# Neural-network predictions for possibly hypothetical materials

Ni migration by the vacancy mechanism in Ba2NiO3 (C2/c) (charge: 2, path: the easiest) was studied in ML-r²SCAN on a learned potential's paths, where its migration energy barrier equals 2.3 eV.
Within ML-r²SCAN on a learned potential's paths, Ga migration by the vacancy mechanism in Ga3Ag (Pm-3m) (path: the easiest) is found to have a migration energy barrier of 0.2 eV.